Surrogate-model predictions

According to estimated r²SCAN+rVV10, a film of P-3m1 MgBe2N2 (0001) on R-3c AlF3 (01-12) has a work of separation of 0.4 J/m². According to estimated r²SCAN+rVV10, a film of Pnma NdScO3 (001) on P-3m1 CaCd2As2 (0001) has a work of separation of 0.8 J/m². At the estimated r²SCAN+rVV10 level, a film of P63/mmc Hf (0001) on Fm-3m Pd (110) shows a work of separation of 5.7 J/m². At the estimated r²SCAN+rVV10 level, Fm-3m LiF(100) on Fd-3m CoAl2O4(110) shows a work of separation of 0.7 J/m². At the estimated r²SCAN+rVV10 level, a film of R3m NiS (11-20) on Pm-3m Ti3AlC (100) shows a work of separation of 3.1 J/m². At the estimated r²SCAN+rVV10 level, K (110) bonded to fluorite-structured BaF2 (110) (remark: this method failed a lab check: a work of adhesion's change between two substrates) shows a work of separation of 0.4 J/m². According to estimated r²SCAN+rVV10, a film of I4/mmm In (001) on Pmc21 AlInN2 (010) [wurtzite (10-10)] (remark: this method failed a lab check: work of separation) has a work of separation of 1.6 J/m². At the estimated r²SCAN+rVV10 level, a film of P6/mmm TiB2 (10-11) on Fd-3m LuIr2 (110) shows a work of separation of 4.3 J/m². At the estimated r²SCAN+rVV10 level, P42/mnm Bi2MgO6(110) on Cc Cu2SiSe3(010) shows a work of separation of 1.6 J/m². According to estimated r²SCAN+rVV10, a film of P63/mmc Ti3Al (10-10) on Pnma PtGe (001) has a work of separation of 3.6 J/m². At the estimated r²SCAN+rVV10 level, Os (0001) bonded to cuprite-structured Cu2O (111) (remark: this method failed a lab check: a work of adhesion's change between two substrates) shows a work of separation of 2.7 J/m². At the estimated r²SCAN+rVV10 level, Pnma ZrGe(110) on P21/c Ca3WO6(010) (remark: this method failed a lab check: work of separation) shows a work of separation of 2.1 J/m². According to estimated r²SCAN+rVV10, a film of Fm-3m Al (111) on Pm-3m SrMg (100) has a work of separation of 1.5 J/m². According to estimated r²SCAN+rVV10, Ti (0001) bonded to CrB-structured VB (111) (remark: this method has passed no lab check, and failed one on pairs that react) has a work of separation of 5.4 J/m². At the estimated r²SCAN+rVV10 level, P-62m Pd2Si(0001) on P-6m2 MoP(10-11) shows a work of separation of 3.1 J/m². According to estimated r²SCAN+rVV10, a film of Fd-3m Ge (111) on P-3m1 CaMg2Bi2 (0001) has a work of separation of 1.2 J/m². According to estimated r²SCAN+rVV10, a film of C2/m Hf2Te (100) on Cmcm Fe3Al2Si4 (010) has a work of separation of 2.5 J/m². At the estimated r²SCAN+rVV10 level, R-3m Sb(0001) on Pnma Cr3C2(100) shows a work of separation of 2 J/m². At the estimated r²SCAN+rVV10 level, a film of Fm-3m ZrO2 (111) on F-43m BeSe (111)A shows a work of separation of 1.8 J/m². According to estimated r²SCAN+rVV10, a film of I4/mmm Y2BiO2 (001) on I41md TaP (103) has a work of separation of 2.6 J/m². According to estimated r²SCAN+rVV10, a film of Pm-3m TiRu (100) on Cmcm Zr3AlN (021) has a work of separation of 5.3 J/m². According to estimated r²SCAN+rVV10, a film of P4/mcc NbTe4 (110) on Cmcm TaB (111) has a work of separation of 1.7 J/m². At the estimated r²SCAN+rVV10 level, a film of I41/amd Sn (100) on Fm-3m Ba2MgWO6 (111) (remark: this method failed a lab check: work of separation) shows a work of separation of 0.8 J/m². At the estimated r²SCAN+rVV10 level, a film of C2/m Hf2Te (001) on I4/mmm Gd2BiO2 (101) shows a work of separation of 1.2 J/m².